Rh(001) on WO3(010) (monoclinic tungsten trioxide structure)
functional: ML-r2SCAN+rVV10
remark: this method failed a lab check
ideal work of separation: 0.92 J/m^2

fluorite-type NiSi2(111)/Al3Sc(111) interface
functional: ML-r2SCAN+rVV10
remark: this method failed a lab check
ideal work of separation: 2.20 J/m^2

Mo-terminated tungsten carbide-type MoC(0001)/Bi(0001) interface
functional: ML-r2SCAN+rVV10
remark: this method failed a lab check
ideal work of separation: 1.53 J/m^2

molybdenum disilicide-type WSi2(101)/Cd(0001) interface
functional: ML-r2SCAN+rVV10
remark: this method failed a lab check
ideal work of separation: 1.52 J/m^2

caesium chloride-type RuSi(110)/Rh(001) interface
functional: ML-r2SCAN+rVV10
remark: this method failed a lab check
ideal work of separation: 4.90 J/m^2

CrB-type YSi(010)/Zn(0001) interface
functional: ML-r2SCAN+rVV10
remark: this method failed a lab check
ideal work of separation: 1.82 J/m^2

caesium chloride-type RuSi(110)/Ag(111) interface
functional: ML-r2SCAN+rVV10
remark: this method failed a lab check
ideal work of separation: 2.35 J/m^2

Rh(111) on Ni2Si(210) (Co2Si structure)
functional: ML-r2SCAN+rVV10
remark: this method failed a lab check
ideal work of separation: 4.50 J/m^2

TiO2-terminated cubic perovskite-type SrTiO3(001)/Be(0001) interface
functional: ML-r2SCAN+rVV10
remark: this method failed a lab check
ideal work of separation: 1.04 J/m^2

orthorhombic perovskite-type LaScO3(100)/Cu3Au(111) interface
functional: ML-r2SCAN+rVV10
remark: this method failed a lab check
ideal work of separation: 1.12 J/m^2

Mo-terminated A15-type Mo3Si(001)/Ta(110) interface
functional: ML-r2SCAN+rVV10
remark: this method failed a lab check
ideal work of separation: 4.63 J/m^2

Pb(111) on LiYF4(112) (scheelite structure)
functional: ML-r2SCAN+rVV10
remark: this method failed a lab check
ideal work of separation: 0.26 J/m^2

CoO-terminated delafossite-type PtCoO2(01−11)/Mo(110) interface
functional: ML-r2SCAN+rVV10
remark: this method failed a lab check
ideal work of separation: 3.83 J/m^2

FeB-type TiB(101)/Cu(111) interface
functional: ML-r2SCAN+rVV10
remark: this method failed a lab check
ideal work of separation: 3.45 J/m^2

CuZn(110) on LaInO3(001) (orthorhombic perovskite structure)
functional: ML-r2SCAN+rVV10
remark: this method failed a lab check
ideal work of separation: 1.35 J/m^2

Zr-terminated orthorhombic perovskite-type SrZrO3(101)/Sb(0001) interface
functional: ML-r2SCAN+rVV10
remark: this method failed a lab check
ideal work of separation: 0.41 J/m^2

rock salt-type LiF(110)/Au(001) interface
functional: ML-r2SCAN+rVV10
remark: this method failed a lab check
ideal work of separation: 0.51 J/m^2

TaN-terminated TaN(0001) (ε-TaN type)/Pb(001) interface
functional: ML-r2SCAN+rVV10
remark: this method failed a lab check
ideal work of separation: 1.08 J/m^2

Mo-terminated A15-type Mo3Si(001)/Zn(0001) interface
functional: ML-r2SCAN+rVV10
remark: this method failed a lab check
ideal work of separation: 2.70 J/m^2

ilmenite-type MgTiO3(0001)/Pb(001) interface
functional: ML-r2SCAN+rVV10
remark: this method failed a lab check
ideal work of separation: 0.50 J/m^2

rock salt-type ZrC(001)/La(111) interface
functional: ML-r2SCAN+rVV10
remark: this method failed a lab check
ideal work of separation: 2.15 J/m^2

Os(0001) on YAlO3(100) (orthorhombic perovskite structure)
functional: ML-r2SCAN+rVV10
remark: this method failed a lab check
ideal work of separation: 1.54 J/m^2

scheelite-type SrMoO4(112)/Sb(0001) interface
functional: ML-r2SCAN+rVV10
remark: this method failed a lab check
ideal work of separation: 0.33 J/m^2

X2 oxyorthosilicate-type Y2SiO5(−111)/In(101) interface
functional: ML-r2SCAN+rVV10
remark: this method failed a lab check
ideal work of separation: 0.68 J/m^2

TiO2(101) (anatase type)/Pd(001) interface
functional: ML-r2SCAN+rVV10
remark: this method failed a lab check
ideal work of separation: 1.07 J/m^2

TiAl(101) on HfSi2(101) (C49 structure)
functional: ML-r2SCAN+rVV10
remark: this method failed a lab check
ideal work of separation: 3.19 J/m^2

C49-type ZrSi2(111)/TiN(001) interface
functional: ML-r2SCAN+rVV10
remark: this method failed a lab check
ideal work of separation: 1.41 J/m^2

Pb(001) on PdCoO2(01−12) (delafossite structure)
functional: ML-r2SCAN+rVV10
remark: this method failed a lab check
ideal work of separation: 1.23 J/m^2

C-terminated tungsten carbide-type MoC(0001)/Rh(111) interface
functional: ML-r2SCAN+rVV10
remark: this method failed a lab check
ideal work of separation: 6.02 J/m^2

anti-rutile-type Ti2N(110)/CoAl(110) interface
functional: ML-r2SCAN+rVV10
remark: this method failed a lab check
ideal work of separation: 3.21 J/m^2

Pt3Sn(111) on Al-ended Nb2AlC(0001) (211 MAX structure)
functional: ML-r2SCAN+rVV10
remark: this method failed a lab check
ideal work of separation: 3.88 J/m^2

Ca(111) on Na2O(111) (antifluorite structure)
functional: ML-r2SCAN+rVV10
remark: this method failed a lab check
ideal work of separation: 0.39 J/m^2